# Estimates from a network trained on simulations for real and hypothetical materials (not calculations)

## (001)-oriented SrAu$_{6}$In$_{2}$Al$_{2}$ surface in C2/m, monoclinic
ML-DFT (r2SCAN) results
r²SCAN ΔE$_{ads}$(H): -0.05 eV

## Mn7Fe in Fm-3m, (211) surface
ML-BEEF-vdW, on RPBE's structures results
BEEF-vdW hydrogen adsorption energy E$_{ads}$: -0.54 eV

## (111)-oriented PdCu$_{3}$ surface in Pm$\bar{3}$m, cubic
an ML model of the study of adsorption in HSE06+D4 (starting from r2SCAN's structures) results
hydrogen adsorption energy E$_{ads}$ at the HSE06-D4 level: -0.48 eV

## (100)-oriented Ba$_{2}$Ga$_{3}$Sn surface in Pmm2, orthorhombic
ML-RPBE results
adsorption energy of atomic hydrogen at the GGA-RPBE level: -0.34 eV

## Sr2NiMoO6 in Fm-3m, (110) surface
ML-RPBE results
adsorption energy of atomic hydrogen at the GGA-RPBE level: -0.48 eV

## (0001)-oriented CuPd$_{5}$ surface in P$\bar{6}$2m, hexagonal
an ML model of the study of adsorption in HSE06 (starting from r2SCAN's structures) results
HSE06 adsorption energy of CO: -1.96 eV

## (001)-oriented Pb$_{5}$SeS$_{4}$ surface in I4/m, tetragonal
ML-RPBE results
E$_{ads}$ of OH (RPBE): 1.23 eV

## (010)-oriented Ru$_{7}$SiO$_{16}$ surface in Immm, orthorhombic
ML-DFT (r2SCAN) results
r²SCAN ΔE$_{ads}$(S): 0.06 eV

## PdAg14Au in Amm2, (011) surface
ML-RPBE results
adsorption energy of atomic oxygen at the GGA-RPBE level: 1.94 eV

## (010)-oriented CuCdTiO$_{4}$ surface in Cmcm, orthorhombic
ML-BEEF-vdW, on RPBE's structures results
BEEF-vdW oxygen adsorption energy E$_{ads}$: 2.97 eV

## AgMgTe in C2/m, (100) surface
ML-RPBE results
E$_{ads}$ of CO (RPBE): -0.05 eV

## BaPd2 in Fd-3m, (111) surface
ML-DFT (r2SCAN) results
CO adsorption energy (r2SCAN): -2.59 eV

## (100)-oriented Ba$_{2}$Mg$_{2}$NbVN$_{6}$ surface in P$\bar{1}$, triclinic
an ML model of the study of adsorption in HSE06+D4 (starting from r2SCAN's structures) results
oxygen adsorption energy E$_{ads}$ at the HSE06-D4 level: 0.57 eV

## (201)-oriented Hf$_{2}$Ta$_{2}$N$_{5}$ surface in C2/m, monoclinic
ML-DFT (r2SCAN) results
r²SCAN ΔE$_{ads}$(Cl): -2.39 eV

## (100)-oriented BaAl$_{2}$ZrO$_{6}$ surface in C2/c, monoclinic
ML-RPBE results
adsorption energy of atomic hydrogen at the GGA-RPBE level: 1.64 eV

## CuCo4Pd2Te12 in P-31m, (0001) surface
an ML model of the study of adsorption in HSE06+D4 (starting from r2SCAN+rVV10's structures) results
sulfur adsorption energy E$_{ads}$ at the HSE06-D4 level: 0.40 eV